Machine-learning estimates, not calculations

surrogate r2SCAN+rVV10 predicts that a Ti3SiC2 (10-12)/Al (100) junction has a work of separation per unit area of 2.78 J m-2.

surrogate r2SCAN+rVV10 predicts that a Lu2WO6 (001)/AlSb (110) junction has a work of separation per unit area of 0.82 J m-2.

surrogate r2SCAN+rVV10 gives a Pd16S7 (110)/LaZn (110) junction a work of separation per unit area of 3.31 J m-2.

surrogate r2SCAN+rVV10 gives a TiAl3 (001)/PtIn2 (111) junction a work of separation per unit area of 2.23 J m-2.